Crystal; Space group; Method; Bulk modulus [GPa]
Mo4SiP4; P-43n; ML-r2SCAN+rVV10; 199
Rh11Ni27Ga12; Pnma; ML-r2SCAN meta-GGA; 209
Cu3Ga4Mn9; P4/mmm; ML-r2SCAN meta-GGA; 95
TmSc3Ga9BrO19; P-1; ML-r2SCAN meta-GGA; 139
Co3Zn25Ca9; P1; ML-r2SCAN meta-GGA; 58
PtYB; P-3m1; ML-r2SCAN meta-GGA; 136
Ho6ErAl5B2Mo2; Immm; ML-r2SCAN meta-GGA; 84
SbSe2; C2/m; ML-r2SCAN+rVV10; 29
YGa3Cl12; P1; ML-r2SCAN+rVV10; 11
Ag6PPbSe2S6O22; P-1; ML-r2SCAN+rVV10; 38
Sn3Sr2Sb3; Pm-3m; ML-r2SCAN meta-GGA; 44
ordered Hf0.5Zr0.5Sc; P4/mmm; ML-r2SCAN meta-GGA; 71